Estimated by a model fitted to DFT

At the estimated DFT-HSE06 level, a complex of F on the Si site and a Si vacancy in β-SiC shows an Eb (energy cost of separating the pair) for neutral defects of 2.43 eV. According to ML-estimated DFT-HSE06, a complex of Nb on the Ga site and Ti on the Ga site in monoclinic Ga₂O₃ has an Eb (energy cost of separating the pair) for Nb_{Ga}⁰ + Ti_{Ga}⁰ -> (Nb_{Ga}–Ti_{Ga})⁰ of 0.03 eV. At the ML-DFT-HSE06 level, B on Ti's site next to Mg on Ti's site in rutile TiO2 in P42/mnm shows an Eb (energy cost of separating the pair) for B_{Ti}⁻¹ + Mg_{Ti}⁻² -> (B_{Ti}–Mg_{Ti})⁻³ of 0.05 eV. According to ML-predicted DFT-HSE06, a complex of substitutional Si and substitutional Sn in diamond-cubic Ge in Fd3̄m, no. 227 has an Eb (energy cost of separating the pair) for Si_{Ge}⁰ + Sn_{Ge}⁰ -> (Si_{Ge}–Sn_{Ge})⁰ of 0.01 eV. According to surrogate DFT-HSE06, a complex of P on the N site and Te on the N site in wurtzite GaN in P6₃mc, no. 186 has an Eb (energy cost of separating the pair) for P_{N}⁺¹ + Te_{N}⁺² -> (P_{N}–Te_{N})⁺³ of 0.67 eV. According to ML-DFT-HSE06, a complex of As on the Cd site and C on the Cd site in zinc-blende CdTe (remark: shallow levels aren't counted) has a (+1/-1) defect level above the top of the valence band of 1.19 eV. According to ML-predicted DFT-HSE06, a complex of Al on the Si site and Ca on the Si site in ZrSiO₄ in I4₁/amd, no. 141 (remark: shallow levels aren't counted) has a (-1/-2) defect level above the top of the valence band of 2.24 eV. At the ML-DFT-HSE06 level, a complex of Cd on the Si site and Na on the Si site in low quartz (SiO₂) shows an Eb (energy cost of separating the pair) for neutral defects of 3.27 eV. According to surrogate DFT-HSE06, Fe on Hf's site next to La on Hf's site in HfO2 in Pca21 has an Eb (energy cost of separating the pair) for Fe_{Hf}⁺¹ + La_{Hf}⁻¹ -> (Fe_{Hf}–La_{Hf})⁰ of 0.55 eV. According to surrogate DFT-r2SCAN, Br migration by the interstitial mechanism in ZnS in F-43m (zinc-blende, charge -1) has a migration barrier of 0.72 eV. According to ML-estimated DFT-HSE06, a complex of Li on the In site and Si on the Ga site in CuAu-I ordered InGaAs₂ (alloy with ordered site occupancy) has an Eb (energy cost of separating the pair) for Li_{In}⁻² + Si_{Ga}⁺¹ -> (Li_{In}–Si_{Ga})⁻¹ of 0.56 eV. According to estimated DFT-HSE06, a complex of Ga on the Hf site and Si on the Zr site in HfZrO₄ in Pc, no. 7 (alloy with ordered site occupancy) has an Eb (energy cost of separating the pair) for neutral defects of 0.77 eV. According to ML-predicted DFT-HSE06, Mg on Sn's site next to N on O's site in rutile SnO2 in P42/mnm has an Eb (energy cost of separating the pair) for neutral defects of 1.71 eV. At the surrogate DFT-HSE06 level, a complex of P on the O site and Zn on the Al site in sapphire (Al₂O₃) shows an Eb (energy cost of separating the pair) for P_{O}⁺¹ + Zn_{Al}⁻¹ -> (P_{O}–Zn_{Al})⁰ of 0.95 eV. According to ML-DFT-HSE06, La on Ga's site next to Zn on Ga's site in zinc-blende GaAs in F-43m (remark: shallow levels aren't counted) has a (0/-1) defect level above the top of the valence band of 0.1 eV. According to estimated DFT-HSE06, a complex of Ga on the O site and interstitial Co in bixbyite In₂O₃ in Ia3̄, no. 206 (remark: shallow levels aren't counted) has a (+2/+1) defect level above the top of the valence band of 1.63 eV. At the estimated DFT-HSE06 level, C on N's site next to Ga on N's site in wurtzite AlN in P63mc shows an Eb (energy cost of separating the pair) for C_{N}⁰ + Ga_{N}⁺² -> (C_{N}–Ga_{N})⁺² of 2.16 eV. At the ML-predicted DFT-r2SCAN level, vacancy-mediated C diffusion on the N sublattice in orthorhombic Si₂N₂O (doubly positive) shows a migration barrier of 4 eV. According to estimated DFT-HSE06, a complex of Ti on the Mg site and a Mg interstitial in MgO in Fm3̄m, no. 225 has an Eb (energy cost of separating the pair) for Fermi energy at mid-gap of -0.77 eV. According to ML-estimated DFT-HSE06, La on Zr's site next to a vacancy of Zr in monoclinic ZrO2 in P21/c has an Eb (energy cost of separating the pair) for Fermi energy at the conduction band edge of -0.16 eV. At the ML-DFT-HSE06 level, F on N's site next to Si on B's site in BN in F-43m shows an Eb (energy cost of separating the pair) for Fermi energy at mid-gap of -0.12 eV. At the surrogate DFT-HSE06 level, a complex of B on the Zn site and Y on the Zn site in sphalerite ZnSe (remark: shallow levels aren't counted) shows a (+2/0) defect level above the top of the valence band of 2.03 eV. According to estimated DFT-r2SCAN, vacancy-mediated Fe diffusion on the Si sublattice in diamond-cubic Si (singly positive) has a migration barrier of 1.37 eV. At the ML-DFT-HSE06 level, a complex of Si on the Al site and Ti on the Al site in rhombohedral LaAlO₃ in R3̄c, no. 167 shows an Eb (energy cost of separating the pair) for Si_{Al}⁺¹ + Ti_{Al}⁺¹ -> (Si_{Al}–Ti_{Al})⁺² of -0.03 eV. According to ML-predicted DFT-HSE06, a complex of Be on the Si site and a Si vacancy in β-Si₃N₄ has an Eb (energy cost of separating the pair) for Be_{Si}⁻² + V_{Si}⁻⁴ -> (Be_{Si}–V_{Si})⁻⁶ of -2.83 eV. According to ML-estimated DFT-HSE06, vacancy-mediated Te diffusion on the O sublattice in rhombohedral LiTaO₃ (doubly positive) has a migration barrier of 2.77 eV. According to estimated DFT-HSE06, a complex of K on the Y site and Zn on the Y site in C-type Y₂O₃ (remark: shallow levels aren't counted) has a (+2/+1) defect level above the top of the valence band of 0.12 eV. At the surrogate DFT-HSE06 level, a complex of As on the O site and a Zn interstitial in wurtzite ZnO shows an Eb (energy cost of separating the pair) for neutral defects of 2.71 eV. According to ML-estimated DFT-HSE06, a complex of Ga on the P site and antisite P on the In sublattice in ZB InP has an Eb (energy cost of separating the pair) for Fermi energy at mid-gap of 1.77 eV. According to estimated DFT-HSE06, a complex of Ag on the Ga site and Mg on the Ga site in zinc-blende GaP in F4̄3m, no. 216 (remark: shallow levels aren't counted) has a (0/-1) defect level above the top of the valence band of 0.1 eV. According to ML-predicted DFT-HSE06, a complex of N on the O site and interstitial Be in hexagonal La₂O₃ has an Eb (energy cost of separating the pair) for N_{O}⁻¹ + Beᵢ⁰ -> (N_{O}–Beᵢ)⁻¹ of 0.29 eV. At the ML-DFT-HSE06 level, C on Hf's site next to Sr on Hf's site in HfSiO4 in I41/amd shows an Eb (energy cost of separating the pair) for neutral defects of 1.82 eV.